Note: every value here is a machine-learned estimate of the named method's result; none was calculated or measured. Some random noise has been added.

The predicted E_b for neutral defects (isolated defects minus complex) for Co on Ge's site next to Ta on Ge's site in zinc-blende SiGe (F-43m, an ordered alloy), using ML-estimated HSE06, is 1.5 eV.
For a system consisting of cobalt at the germanium position paired with an interstitial carbon atom in zinc-blende Si$_{0.5}$Ge$_{0.5}$ (F-43m, no. 216, an ordered alloy), the ML-estimated HSE06 binding energy (positive if they attract) (between neutral defects) is 2.2 eV.
Evaluating the total binding energy (energy released on assembling the neutral cluster from isolated neutral defects) for a vacancy whose nearest neighbours include one P and two As in diamond cubic silicon (Fd-3m) with ML-estimated HSE06 gives 5.3 eV.
The interstitial trapping energy obtained with ML-estimated HSE06 for the Mn_i defect added to a complex of one vacancy and two C on adjoining lattice sites in Ge (remark: all defects neutral) is 4.64 eV.
